ML-DD-r2SCANH with spin-orbit coupling gives CaS$_2$ (space group I4/mcm, No. 140) an estimated E$_g$ of 2.64 eV.
ML-HSE predicts that BaNpRbS$_4$ (space group P1, No. 1) has an estimated E$_g$ of 1.43 eV.
ML-HSE gives Gd$_4$O$_9$Sc$_2$ (space group C2/m, No. 12) an estimated E$_g$ of 5.23 eV.
ML-HSE predicts that As$_3$BrMn$_5$O$_{12}$ (space group P$\bar{3}$, No. 147) has an estimated E$_g$ of 3.25 eV.